Neural-network predictions for known or invented materials (not calculations)

C14H15ClN2O (space group P21) by ML-r2SCAN+rVV10 => hole density of states mass 9.3 m_e
Rb2BaV4O12 (space group I-4) by ML-DFT (r2SCAN) => hole density of states mass 17.8 m_e
In4 La3 S3 Te9 Y1 (space group P21/c, No. 14) by ML-DFT (r2SCAN) => hole density of states mass 1.15 m_e
Cd8 H23 Mn1 O5 Te2 (space group P-1, No. 2) by ML-r2SCAN+rVV10 => hole density of states mass 4.4 m_e